A fitted model's guesses for real and hypothetical materials.

AlAs1−xSbx (x = 0.6875)–In0.9375Ga0.0625As0.5625P0.4375 heterointerface, pseudomorphic on AlAs0.25Sb0.75(001) by ML-HSE06 + SOC (remark: this method failed a lab check) → band offset VBM(AlAs0.3125Sb0.6875) − VBM(In0.9375Ga0.0625As0.5625P0.4375) 0.20 eV
InxAl1−xSb (x = 0.1875)–In0.3125Al0.375Ga0.3125As heterointerface, pseudomorphic on In0.8125Al0.1875As(001) by ML-HSE06 + SOC (remark: this method failed a lab check) → band offset VBM(In0.1875Al0.8125Sb) − VBM(In0.3125Al0.375Ga0.3125As) 0.48 eV
ZnxCd1−xSe (x = 0.5625)–Zn0.125Mg0.875S0.3125Se0.6875 heterointerface, pseudomorphic on InP(001) by ML-HSE06 + SOC (remark: this method failed a lab check) → band offset VBM(Zn0.5625Cd0.4375Se) − VBM(Zn0.125Mg0.875S0.3125Se0.6875) 0.83 eV
GaAs–In0.625Al0.125Ga0.25As0.5Sb0.5 heterointerface, pseudomorphic on GaAs(001) by ML-HSE06 + SOC (remark: this method failed a lab check) → band offset VBM(GaAs) − VBM(In0.625Al0.125Ga0.25As0.5Sb0.5) -0.81 eV
ZnTe/Cd0.6875Mg0.3125Te on CdTe(001) by ML-HSE06 + SOC (remark: this method failed a lab check) → band offset VBM(ZnTe) − VBM(Cd0.6875Mg0.3125Te) 0.41 eV
Al0.5625Ga0.4375As0.1875Sb0.8125–AlSb heterointerface, pseudomorphic on GaSb(001) by ML-HSE06 + SOC (remark: this method failed a lab check) → band offset VBM(Al0.5625Ga0.4375As0.1875Sb0.8125) − VBM(AlSb) 0.13 eV
Hg0.5625Zn0.4375S/InP on ZnSe(001) by ML-HSE06 + SOC (remark: this method failed a lab check) → band offset VBM(Hg0.5625Zn0.4375S) − VBM(InP) -0.61 eV
GaAs1−xPx (x = 0.375)–Si1−xGex (x = 0.8125) heterointerface, pseudomorphic on Si(110) by ML-HSE06 + SOC (remark: this method failed a lab check) → band offset VBM(GaAs0.625P0.375) − VBM(Si0.1875Ge0.8125) -0.60 eV